A fitted model's guesses (not calculations):

We ran ML-HSE06 on HgTeF6 [P-31c] and found that its predicted E_g is 2.75 eV.
When Li2HfF6 [P-31m] is calculated with ML-HSE06, the predicted E_g is 9.93 eV.
When Y3Ru(VO4)4 [P1] is calculated with ML-HSE06, the predicted E_g is 2.20 eV.
We ran ML-HSE06 on La2TaWN5 [P2_1] and found that its predicted E_g is 0.14 eV.
When Rb4PtGe8 [Pmn21] is calculated with ML-HSE06, the predicted E_g is 1.32 eV.
We ran ML-G0W0 with spin-orbit coupling on Ba3Sr3Ge8Se2 [P-6m2] and found that its predicted E_g is 1.30 eV.
We ran ML-DD-r2SCANH with spin-orbit coupling on Sr3Te2Br2 [I213] and found that its predicted E_g is 3.94 eV.
We ran ML-HSE06 on MgAl3HfN5 [Cmc21] and found that its predicted E_g is 3.84 eV.
We ran ML-HSE06 on C2H4O2SeS [Pc] and found that its predicted E_g is 4.26 eV.
We ran ML-HSE06 on Be3As2 (beryllium arsenide) [I-42d] and found that its predicted E_g is 1.23 eV.
We ran ML-HSE06 on Nd2SrGeO6 [P2_1/c] (remark: 4f levels left out) and found that its predicted E_g is 5.74 eV.
When Sc3NdO6 [R-3] is calculated with ML-HSE06 (remark: 4f levels left out), the predicted E_g is 5.91 eV.